Rough figures, taken from calculations and perturbed at random

## Hf0.5Zr0.5O2 in hafnia's polar orthorhombic form, with Hf and Zr in alternate (001) planes, Ta_Hf-H_i complex
approximate HSE06 results
remark: some electrons of Ta_Hf–H_i(-5) may be the host's own; Ta_Hf–H_i(-5) may not be converged; some electrons of Ta_Hf–H_i(-6) may be the host's own; Ta_Hf–H_i(-6) may not be converged; the host may rearrange around Ta_Hf–H_i(-6)
-5/-6 charge-state transition energy above the VBM: 5.59 eV

## α-quartz SiO2, nearest-neighbour pair of Sn at a site normally held by Si and a single Ge atom replacing Si
approximate HSE06 results
0/-1 charge-state transition energy above the VBM: 5.83 eV

## polar orthorhombic HfO2, Sr on Hf's site next to Ta on Hf's site
approximate HSE06 results
remark: the host may rearrange around Sr_Hf–Ta_Hf(+2); the host may rearrange around Sr_Hf–Ta_Hf(+1)
E(+2/+1) − E_VBM: 1.01 eV

## hafnon, HfSiO4, La_Hf substitution paired with titanium in place of one hafnium atom
approximate HSE06 results
ε(0/-1) − E_V: 1.46 eV

## sapphire (Al2O3), C_Al substitution next to La on the Al site
approximate HSE06 results
-1/-2 thermodynamic level (from VBM): 5.48 eV

## wurtzite GaN, single In atom replacing Ga in the first coordination shell of one Mg atom in place of a host Ga atom
approximate HSE06 results
remark: a level of In_Ga–Mg_Ga(0) may be missing
location of ε(0/-1) above the valence band edge: 0.29 eV

## c-BN, Si_B substitution beside a C atom occupying a N site
approximate HSE06 results
transition level above valence band (+1/0): -0.38 eV

## diamond cubic Si [Fd-3m], As on the Si site next to a F interstitial
approximate HSE06 results
ε(+2/0) above the valence band maximum: 0.3 eV